A fitted model's guesses for materials that may not exist.

We ran ML-r2SCAN+SOC on Cu₆SnWSe₈ in F4̄3m, #216 and found that its hole-band spin splitting is 0.12 meV.
We ran ML-r2SCAN meta-GGA on Hf₃Mn₂Al in P4/mmm, #123 and found that its interband contribution to ε2 at 0.5 eV is 25.1.
When SnPt₃ in Pmmn, #59 is calculated with ML-r2SCAN meta-GGA, the position of the reflectivity dip is 532 nm.
When Ba₂SnSe₃S in C2/m, #12 is calculated with ML-r2SCAN+rVV10, the estimated change in the smallest direct energy gap per unit volumetric strain is 0.49 eV.
When Mg₆CoAl₂ in P6̄2m, #189 is calculated with ML-r2SCAN meta-GGA, the mean imaginary part of the interband dielectric function from 800 to 2500 nm is 60.4.
When Y₂Pt₃GaSi₄ in Amm2, #38 is calculated with ML-r2SCAN meta-GGA, the ρ × λ (best axis) is 13.8 ×10⁻¹⁶ Ω m².
We ran ML-r2SCAN+rVV10 on amorphous Cu50Se50 (remark: a learned potential made the glass) and found that its average coordination number Z is 5.7.
We ran ML-r2SCAN+SOC on Cs₂MoSe₄ in C2/c, #15 and found that its spin-splitting parameter α of the valence band is 0.0000 eV Å.
When TbFeSi₂ in Cmcm, #63 is calculated with ML-r2SCAN meta-GGA, the average sound speed v_avg is 3.63 km/s.
When La6NiHf2 in Fm-3m is calculated with ML-r2SCAN meta-GGA, the reflectivity (450 nm) is 63.1 %.
When O12H8Cl2AlN4 in Pnnm is calculated with ML-r2SCAN+rVV10 shifted to the HSE06 gap, the estimated absorption onset energy minus bandgap is 0.060 eV.
We ran ML-r2SCAN+rVV10 on K₃AlSe₃ in P2₁/m, #11 and found that its vibrational free energy F_vib at T = 100 K is 18.4 meV atom⁻¹.